Values estimated by a neural network for known or invented materials.

an ML model of the study of a defect (r2SCAN, against HSE06's band edges) run on cadmium germanium arsenide (CdGeAs2) in I-42d, point defect H(i) (remark: further charges may be stable) finished: mid-gap defect formation energy in the most favourable chemical-potential limit = 1.31 eV
ML-r2SCAN+rVV10 run on Pm-3m YPt3(100)/Ia-3 Mg3P2(100) interface (remark: this method failed a lab check) finished: work of separation = 2.81 J/m^2
an ML model of a dielectric-dependent hybrid + SOC run on SrGeO3/Na0.5Ag0.5TaO3 on NdScO3(001) (remark: this method failed a lab check) finished: valence band offset ΔE_v (positive if lower in the second layer) = -0.15 eV
ML-HSE06 run on CBTS (BaCu2SnS4) in P3_121, point defect F(S) (remark: further charges may be stable) finished: (0/-1) CTL above the VBM = 0.95 eV
ML-HSE06 + SOC run on junction between In0.4375Ga0.5625As and InAs0.5P0.5 on a (001) InP0.75Sb0.25 substrate (remark: this method failed a lab check) finished: conduction band offset ΔE_c (positive if lower in the first layer) = 0.14 eV
ML-r²SCAN run on Ba2Tl14MoW7O33 in I4/mmm finished: elastic shear modulus = 17.6 GPa
ML-r2SCAN on a learned potential's paths run on magnesium orthosilicate (Mg2SiO4) in Fddd, vacancy-mediated O self-diffusion, ion charge: -2, path: the easiest finished: migration barrier = 0.81 eV
ML-r²SCAN run on Al3Ga4Ir12Ru3 in P4/mmm finished: E_f = -0.43 eV atom⁻¹
ML-r2SCAN+rVV10 with HSE06 band edges run on film of Pm-3m SrMg(110) on R-3m Sb2Te2Se(0001) (remark: this method failed a lab check) finished: n-type Schottky barrier = -0.30 eV
ML-r2SCAN+rVV10 with HSE06 band edges run on DySc3Se6 in P2_1/m, point defect Hf(Sc) (remark: further charges may be stable; 4f levels left out) finished: (+1/0) CTL above the VBM = 1.13 eV
ML-r²SCAN run on body-centered cubic molybdenum, dilute-limit Al incorporation finished: solution enthalpy referenced to the pure solute element = -0.65 eV
ML-r²SCAN run on PbLaC2SiP3S12 in Fdd2 finished: bulk modulus = 30.0 GPa
ML-HSE06 + SOC run on junction between Si0.75Ge0.25 and AlAs0.5P0.5 on a (001) GaAs0.75Sb0.25 substrate (remark: this method failed a lab check) finished: valence band offset ΔE_v (positive if lower in the second layer) = 0.73 eV
ML-r2SCAN with HSE06 band edges run on Ti4P3 on 3C-SiC(001) (remark: this method failed a lab check) finished: n-type Schottky barrier = 0.35 eV
ML-r²SCAN run on Sc4Os6AlSi in P-3m1 finished: E_f = -0.48 eV atom⁻¹
ML-r2SCAN with HSE06 band edges run on MgCdO2 in Cm, point defect Cl(O) (remark: further charges may be stable) finished: (+1/0) CTL above the VBM = 2.35 eV
ML-r2SCAN+U and HSE06 run on Zn2ReSbO6 in P1 finished: static ε_r = 25.3
ML-r2SCAN and HSE06 run on BaMn2O4(O2)2 in Fddd finished: static ε_r = 11.2
ML-r2SCAN+U run on LiNbO3-type manganese metastannate (remark: without LO-TO splitting) finished: highest-frequency Γ mode without LO–TO splitting = 679 cm-1
ML-r²SCAN run on GaZrNbO6 in I-4c2 finished: hole effective mass m_h* = 2.26 m_0
ML-HSE06 run on Ba4Ni3Hg2GeS11 in C2/m, interstitial S (remark: further charges may be stable) finished: (+1/0) CTL above the VBM = 0.43 eV
ML-r2SCAN+rVV10 with HSE06 band edges run on P-3m1 BaMg2P2(10-11) on R3m MoS2(0001) finished: valence band offset ΔE_v (positive if lower in the substrate) = 0.83 eV
ML-r²SCAN run on TlEr2CuSe4 in Cmcm finished: effective mass of electrons = 0.62 m_0
ML-r2SCAN+rVV10 run on Ga2O3(0001) (corundum structure)–Tl(0001) interface (remark: this method failed a lab check) finished: work of separation = 0.81 J/m^2
ML-HSE06 + SOC run on junction between InAs and In0.1875Al0.8125P0.25Sb0.75 on a (110) GaSb substrate (remark: this method failed a lab check) finished: valence band offset ΔE_v (positive if lower in the second layer) = -0.17 eV
ML-r²SCAN run on crystalline NbW electrode on a-ZrO2 (remark: a learned potential made the glass) finished: ideal work of separation with unrelaxed surfaces = 3.30 J/m^2
ML-r2SCANh run on RbGaS5 in P2_1/c (remark: without LO-TO splitting) finished: highest-frequency Γ mode without LO–TO splitting = 509 cm-1
ML-r2SCAN with hybrid band edges run on Si covered by a-Ca0.8Hf0.2O1.2 (remark: a learned potential made the glass; this method failed a lab check) finished: conduction band offset ΔE_c (positive if lower in the semiconductor) = 1.27 eV
ML-r²SCAN run on Ga2AlN3 in Imm2, (001) slab finished: surface energy per unit area = 2.42 J/m^2
ML-TASK run on Zn9Cd7B2PbSe8S12 in P2 finished: predicted band gap = 2.09 eV
ML-r2SCAN+rVV10 with HSE06 band edges run on Pn-3m Cu2O(110)/P-31m CaSb2O6(10-12) finished: valence band offset ΔE_v (positive if lower in the substrate) = 3.18 eV
ML-r2SCAN+rVV10 run on Mn12As3PTe6 in Cm finished: E_f = -0.48 eV atom⁻¹